Estimates, from a fitted model

# ML-estimated atomic volume Ω [Å³]; ML-estimated highest phonon frequency [THz]; ML-estimated incompressibility [gigapascals]; ML-estimated rigidity modulus [GPa]; ML-estimated thermal conductivity [W m⁻¹ K⁻¹]
CuBH<sub>4</sub>Cl<sub>0.98</sub>Br<sub>0.02</sub>O<sub>4</sub> 9.77 110 40.2 21.1 2.92
Ca2NdSbO6 13.56 21 140 71 2.60
CsCr<sub>0.95</sub>Ni<sub>0.05</sub>H<sub>8</sub>N<sub>2</sub>O<sub>8</sub> 10.26 96 23.4 10.7 1.01
NH<sub>6</sub>SiTl<sub>2</sub>OF<sub>3</sub> 12.41 77 22.2 9.6 0.64
H<sub>22</sub>PbC<sub>16</sub>I<sub>4</sub>N<sub>2</sub>Cl<sub>2</sub> 13.76 100 10.4 4.28 1.81
Zr<sub>3</sub>Cu<sub>3</sub>P<sub>2</sub>Cl<sub>6</sub>O<sub>11</sub> 16.52 35 43.1 22.6 2.17
MgTiF6 [R-3] 13.32 20 23.2 35.1 4.86
HoPt<sub>2</sub>Si<sub>3</sub> 16.57 13 165 71 11.8
HfSi<sub>0.96</sub>Se<sub>0.04</sub>O<sub>4</sub> 10.77 31 248 111 10.4
Y<sub>2</sub>Mg<sub>2</sub>O<sub>5</sub> 11.98 20 143 83 4.00
K<sub>2</sub>SrSiS<sub>5</sub> 26.1 18 24.8 13.6 0.86
LaK<sub>1.25</sub>As<sub>1.98</sub>Bi<sub>0.02</sub> 30.7 7.4 35.5 19.0 1.27
Ga2Si2PbO8 13.83 32 74 34.0 2.06
Mn<sub>2</sub>Ir 13.51 8.3 167 103 23.4
H<sub>4</sub>WSe<sub>2</sub>Cl<sub>3</sub> 18.25 72 15.0 8.5 1.65
GeMn<sub>3</sub>Ni 13.19 9.3 108 68 7.9
Na<sub>3</sub>Tb<sub>2</sub>AlAs<sub>4</sub> 24.3 9.5 46.3 27.6 1.77
Cs<sub>2</sub>Ge<sub>3</sub>H<sub>16</sub>N<sub>4</sub>I<sub>8</sub>C<sub>4</sub> 20.5 83 11.2 5.5 0.95
ReH<sub>4</sub>S<sub>4</sub>N 16.23 72 12.9 7.5 2.12
KCaZn<sub>2</sub>F<sub>7</sub> 13.55 17 60 27.5 1.90
Lu<sub>0.9</sub>Dy<sub>0.1</sub>VO<sub>4</sub> 12.96 27 143 55 6.8
Pr<sub>2</sub>SBr 26.5 7.2 57 27.8 11.2
NdScCo 22.4 6.8 54 15.9 3.56
Yb2Zr4SO14 [P-1] 12.37 29 143 66 3.60